Provenance: each value below was estimated by a machine-learned model emulating the named method, and none was calculated or measured. Some random noise has been added.

Based on ML-estimated HSE06, the pair binding energy for Hf occupying one W site and a single Mo adatom in adjacent positions in the monolayer WS2 lattice (remark: all defects neutral) is estimated at 1.57 eV.
For reference, the ML-estimated HSE06 defect-defect binding energy for Zn at a site normally held by Zr and Sb occupying one Zr site in adjacent positions in the ZrO2 (P21/c) lattice (remark: all defects neutral) is about 4.27 eV.
Property: pair binding energy (energy of the isolated neutral defects minus that of the neutral pair); system: an adsorbed Cr atom directly beside the Mn adatom in monolayer MoS2; ML-estimated HSE06 value: about 3.8 eV.
For substitutional O on the S site and a single F atom replacing S side by side in WS2 (P63/mmc), the pair dissociation energy (energy needed to split the neutral pair into isolated neutral defects) at the ML-estimated HSE06 level of theory is 0.31 eV.
Next is the centre in zircon, ZrSiO4 resulting from the capture of the Zn interstitial by the O monovacancy, where ML-estimated HSE06 puts the binding energy (separated minus paired, all defects neutral) at 3.2 eV.
The ML-estimated HSE06 prediction for the neutral-state binding energy of the nearest-neighbour configuration of Se on the O sublattice and the Ga-on-Ge substitution in rutile GeO2 is 0.8 eV.
ML-estimated HSE06 neutral binding energy (referenced to the two isolated neutral defects, positive if pairing is favoured) for the F-on-S substitution paired with a single P atom replacing W at nearest-neighbour distance in bulk 2H-WS2: 2.50 eV.
If you need the pairing energy (isolated neutral defects minus neutral pair, positive if bound) for Pd on the Hf sublattice directly beside one Se atom in place of a host O atom in HfO2 (Pca21), ML-estimated HSE06 gives about 2.5 eV.
When Be occupying one Si site and the Si vacancy in adjacent positions in the SiO2 lattice is treated with ML-estimated HSE06, the pair binding strength (energy by which the neutral pair lies below its separate neutral constituents) is 2.7 eV.
